Estimated by a model fitted to DFT

B$_6$As(10$\bar{1}$1) with a ZrS$_3$(001) overlayer by estimated r2SCAN+rVV10 => work of separation W$_{sep}$ 1.13 J m-2
HfGe$_2$(001) with a BaAg$_5$(10$\bar{1}$0) overlayer by estimated r2SCAN+rVV10 => work of separation W$_{sep}$ 1.6 J m-2
Pnma BaCeO3(001) on Imma BaPbO3(100) by estimated r2SCAN+rVV10 => work of separation W$_{sep}$ 2.68 J m-2
WSi$_2$(001) with a Hf$_3$Si$_2$(100) overlayer by estimated r2SCAN+rVV10 => work of separation W$_{sep}$ 3.74 J m-2
Mo$_3$Si(100) with a VP(10$\bar{1}$0) overlayer by estimated r2SCAN+rVV10 => work of separation W$_{sep}$ 3.61 J m-2
P63/mmc Co(0001) on F-43m InSb(110) by estimated r2SCAN+rVV10 (remark: this method failed a lab check: work of separation) => work of separation W$_{sep}$ 1.81 J m-2
HfN(100) with a Sc$_5$Ge$_3$(10$\bar{1}$0) overlayer by estimated r2SCAN+rVV10 => work of separation W$_{sep}$ 2.35 J m-2
Sr(0001) with a TiGe$_2$(010) overlayer by estimated r2SCAN+rVV10 => work of separation W$_{sep}$ 1.74 J m-2
hexagonal CdSe(11$\bar{2}$0) with a Nb$_3$Ge(110) overlayer by estimated r2SCAN+rVV10 (remark: this method failed a lab check: work of separation) => work of separation W$_{sep}$ 2.02 J m-2
Ba$_4$As$_2$O(001) with a FeNi$_3$(100) overlayer by estimated r2SCAN+rVV10 (remark: this method failed a lab check: work of separation) => work of separation W$_{sep}$ 1.76 J m-2
TiH$_2$(101) with a Pd$_3$Te$_2$(110) overlayer by estimated r2SCAN+rVV10 => work of separation W$_{sep}$ 1.69 J m-2
Fm-3m TiN(100) on R-3m NiCl2(0001) by estimated r2SCAN+rVV10 (remark: this method failed a lab check: work of separation) => work of separation W$_{sep}$ 0.6 J m-2
PtF$_4$(010) with a Pt(111) overlayer by estimated r2SCAN+rVV10 (remark: this method failed a lab check: work of separation) => work of separation W$_{sep}$ 1.2 J m-2
BeSiN$_2$(010) with a SrGd$_2$O$_4$(001) overlayer by estimated r2SCAN+rVV10 => work of separation W$_{sep}$ 2.11 J m-2
CaIn$_2$P$_2$(0001) with a RbDyO$_2$(0001) overlayer by estimated r2SCAN+rVV10 => work of separation W$_{sep}$ 0.44 J m-2
Rh(111) bonded to TaN-ended tungsten carbide-structured TaN(10$\bar{1}$1) by estimated r2SCAN+rVV10 (remark: this method has passed no lab check, and failed one on pairs that react) => work of separation W$_{sep}$ 4.06 J m-2
K$_2$S(111) with a HoAuSn(110) overlayer by estimated r2SCAN+rVV10 => work of separation W$_{sep}$ 0.55 J m-2
Pt$_3$Sn(111) bonded to tetragonal zirconia-structured HfO$_2$(101) by estimated r2SCAN+rVV10 (remark: this method failed a lab check: a work of adhesion's change between two substrates) => work of separation W$_{sep}$ 0.94 J m-2
V(110) bonded to CoSi$_2$(110) by estimated r2SCAN+rVV10 (remark: this method has passed no lab check, and failed one on pairs that react) => work of separation W$_{sep}$ 4.64 J m-2
Pm-3m CoGa(110) on C2/m TaSb2(20-1) by estimated r2SCAN+rVV10 => work of separation W$_{sep}$ 1.67 J m-2
Fm-3m Al(100) on Pm-3m NbRh3(110) by estimated r2SCAN+rVV10 => work of separation W$_{sep}$ 5.14 J m-2
ThTe(110) with a CoSi$_2$(110) overlayer by estimated r2SCAN+rVV10 => work of separation W$_{sep}$ 2.54 J m-2
Cmcm NbB(001) on Fm-3m ErAs(100) by estimated r2SCAN+rVV10 => work of separation W$_{sep}$ 2.16 J m-2
FePt(101) with a PtTe(0001) overlayer by estimated r2SCAN+rVV10 => work of separation W$_{sep}$ 1.64 J m-2